Rough figures, taken from calculations and perturbed at random

HfO2 (space group Pca21), substitutional N on the O site paired with the Sc_Hf substitutional defect at nearest-neighbour distance | approximate HSE06 | complex binding energy, N_O(-1) + Sc_Hf(-1) → N_O–Sc_Hf(-2) -0.23 eV